Estimates from a network trained on simulations for materials that may not exist.

[ML-DFT (r2SCAN)] GdPoH [R-3m], at 300 K: isotopically pure lattice thermal conductivity = 6.1 W/(m K)
[ML-r2SCAN and r2SCAN+rVV10] BiAuSe2 [R-3m]: static dielectric constant = 25.1
[ML-hybrid DFT (HSE06)] Sr2AgMoO6 [P21/c], (010) surface, from the bulk band edges: ionization potential = 6.48 eV
[ML-r2SCAN+rVV10 with HSE06 band edges] ML GaTe/ZrSiS (remark: this method failed a lab check): electron barrier = 1.21 eV
[ML-r2SCAN+U and HSE06] Fe2Cr2O9 [C2/m]: static dielectric constant = 12.1
[ML-DFT (r2SCAN)] Ti5Ag [P4bm]: formation energy = 0.02 eV/atom
[ML-r2SCAN+rVV10] a-Ti-Sr-O (cation ratio Ti:Sr = 52:48) (remark: a learned potential made the glass): Young's modulus = 74 GPa
[ML-r2SCAN+rVV10] amorphous indium-tellurium-selenium (27 at.% In, 24 at.% Te and 49 at.% Se) (remark: a learned potential made the glass): density = 5.49 g/cm³
[ML-DD-RSH-CAM] In7BP8 [P2_1], P self-interstitial (remark: further charges may be stable): transition level above valence band (0/-1) = 1.08 eV
[ML-r2SCAN+rVV10] Cu3Au (111) deposited on β-NaFeO2-structured MgSiN2 (100) (remark: this method failed a lab check): work of separation = 1.80 J/m²
[ML-r2SCAN+rVV10 with HSE06 band edges] trigonal CaMg2As2 (10-11) on cubic CaO (100): valence offset (film less substrate) = 2.52 eV
[ML-r2SCAN+rVV10] InRe6Ge14As15 [F-43m]: shear modulus = 65 GPa